Formula  Space group  Case  Theory  Remark  Result
ScCr2Te5  C2/c  (010) surface  ML-DFT (r2SCAN)  -  surface energy 0.44 J/m²
amorphous silicon yttrium oxynitride (Y/(Si+Y) = 0.33, N/(N+O) = 0.4)  -  -  ML-hybrid DFT (HSE06)  a learned potential made the glass  estimated E<sub>gap</sub> (incl. tail states) 4.42 eV
monoclinic Al<sub>2</sub>SeS<sub>2</sub>  #9  -  ML-hybrid DFT (HSE06)  -  formation energy from the elements -1.11 eV/atom
rhombohedral NaScSeS  #160  -  ML-DFT (r2SCAN)  -  electronic part of the relative permittivity at the r²SCAN level 5.92
monoclinic La<sub>3</sub>Pt<sub>4</sub>Ga<sub>7</sub>  #12  -  ML-r²SCAN+rVV10  -  estimated energy band gap 0.00 eV
Ga in Al at 750 K  -  -  ML-DFT (r2SCAN)  -  grain boundary segregation free energy -0.24 eV
orthorhombic LiC(011) covered by cubic HfO<sub>2</sub>(110)  -  -  ML-r²SCAN+rVV10  this method failed a lab check  work of separation 1.43 J/m²
monoclinic GaCuCrCl<sub>6</sub>  #15  -  ML-r²SCAN+U  -  m<sub>h</sub>* 10.6 m₀
B3 AlSb(110) covered by tetragonal Mo<sub>5</sub>Si<sub>3</sub>(110)  -  -  ML-r²SCAN+rVV10  this method failed a lab check  work of separation 2.29 J/m²
rhombohedral Sc<sub>2</sub>Ti<sub>6</sub>Nb<sub>4</sub>Al<sub>3</sub>N<sub>5</sub>  #160  -  ML-DFT (r2SCAN)  -  formation energy from the elements -1.16 eV/atom
CoSi/SiGe(001)  -  -  ML-r²SCAN with HSE06 band edges  this method failed a lab check  n-type SBH 0.76 eV
Ir2Bi  Fm-3m  (100) surface  ML-DFT (r2SCAN)  -  surface energy 0.86 J/m²